Properties predicted by machine learning (not calculations):

[ML-r²SCAN] MgSn [P63/mmc], (20-21) surface: surface energy σ = 0.5 J m⁻²
[ML-r²SCAN] (010) Cu3OF5 surface [P1]: surface energy σ = 0.5 J m⁻²
[ML-r²SCAN] (100) Co3K2La2C5 surface [C2/m]: surface energy σ = 0.5 J m⁻²
[ML-r2SCAN+rVV10] (30-1) Ga2Li2TeSe3 surface [C2]: surface energy σ = 0.5 J m⁻²
[ML-r²SCAN] (021) Se3In4 surface [Cmcm]: surface energy σ = 0.3 J m⁻²
[ML-r²SCAN] (101) GeB4O8 surface [C2/c]: surface energy σ = 0.6 J m⁻²
[ML-r2SCAN+U] (001) Nb2MnCu2O8 surface [C2/c]: surface energy σ = 0.9 J m⁻²
[ML-r²SCAN] (11-20) Sn3Bi3LaSe3S9 surface [R3c]: surface energy σ = 0.4 J m⁻²
[ML-r2SCAN+U] Sc2O2Se [P63/mmc], (10-11) surface: surface energy σ = 1.0 J m⁻²
[ML-r²SCAN] (012) Au4FeTh surface [Pmma]: surface energy σ = 1.1 J m⁻²
[ML-r²SCAN] (0001) Dy5MoB6O18 surface [P-3]: surface energy σ = 1.2 J m⁻²
[ML-r²SCAN] K2LiVS4 [Fddd], (101) surface: surface energy σ = 0.2 J m⁻²
[ML-r²SCAN] TaNbW4 [P-3m1], (01-12) surface: surface energy σ = 3.4 J m⁻²
[ML-r2SCAN+rVV10] (10-10) Ga2S surface [P-3m1]: surface energy σ = 0.4 J m⁻²
[ML-r²SCAN] K4V2O7 [P212121], (001) surface: surface energy σ = 0.3 J m⁻²
[ML-r²SCAN] (011) K3Si8AgH4O20 surface [P1]: surface energy σ = 0.7 J m⁻²
[ML-r2SCAN+rVV10] (310) MgGe4Te5 surface [I4/m]: surface energy σ = 0.4 J m⁻²
[ML-r2SCAN+rVV10] (221) TaGa3 surface [Pm-3n]: surface energy σ = 1.4 J m⁻²
[ML-r²SCAN] (001) alpha-Sr2GeN2 surface: surface energy σ = 0.6 J m⁻²
[ML-r²SCAN] (001) ScKO2 surface [P4/nmm]: surface energy σ = 0.4 J m⁻²
[ML-r²SCAN] (0001) TbLi3Te3 surface [R-3]: surface energy σ = 0.3 J m⁻²
[ML-r2SCAN+rVV10] (015) Tl6Rb10K4Sb10I5 surface [Immm]: surface energy σ = 0.3 J m⁻²
[ML-r²SCAN] (100) CrLa12Te2 surface [P4_2/mmc]: surface energy σ = 0.7 J m⁻²
[ML-PBEsol] (111) AlMo2Si surface [F-43m]: surface energy σ = 1.7 J m⁻²